These calculated values have been blurred a little, so none is exact.

Next is Sn on In's site next to a vacancy of Ga in InGaZnO4 (P2/m, an ordered alloy) (remark: the host may rearrange around Sn_In–v_Ga(+1); the host may rearrange around v_Ga(0); v_Ga can rearrange into a lower defect), where approximate HSE06 puts the binding energy of the complex for Sn$_{\mathrm{In}}^{+}$ + V$_{\mathrm{Ga}}^{0}$ ⇌ (Sn$_{\mathrm{In}}$-V$_{\mathrm{Ga}}$)$^{+}$ (energy cost of separating the pair) at 0.06 eV.
Approximate HSE06 | a vacancy on the tungsten sublattice neighboring a hydrogen interstitial defect in 2H-WSe$_{2}$ | binding energy of the complex for Fermi energy at the conduction band edge (energy cost of separating the pair) | about 1.88 eV
Going by approximate r2SCAN, the binding energy of the complex for Si$_{\mathrm{Al}}^{+}$ + Si$_{\mathrm{Al}}^{+}$ ⇌ (Si$_{\mathrm{Al}}$-Si$_{\mathrm{Al}}$)$^{2+}$ (energy cost of separating the pair) for a substitutional silicon impurity at the aluminum site neighboring a substitutional silicon impurity at the aluminum site in sapphire (Al$_{2}$O$_{3}$) should be about -0.72 eV.
What does approximate HSE06 give for the binding energy of the complex for Fermi energy at the conduction band edge (energy cost of separating the pair) of substitutional tin neighboring an oxygen interstitial defect in diamond-cubic Ge? about 0.1 eV.
If you need the binding energy of the complex for Ga$_{\mathrm{Zr}}^{0}$ + Ge$_{\mathrm{Zr}}^{+}$ ⇌ (Ga$_{\mathrm{Zr}}$-Ge$_{\mathrm{Zr}}$)$^{+}$ (energy cost of separating the pair) for a substitutional gallium impurity at the zirconium site neighboring a substitutional germanium impurity at the zirconium site in monoclinic ZrO$_{2}$ (#14) (remark: the host may rearrange around Ga_Zr–Ge_Zr(+1)), approximate HSE06 gives about 0.52 eV.
The approximate HSE06 data give the binding energy of the complex for Fermi level at the host's own trapped hole's level (energy cost of separating the pair) for interstitial H next to interstitial H in anatase TiO2 (I41/amd) as about 0.0 eV.
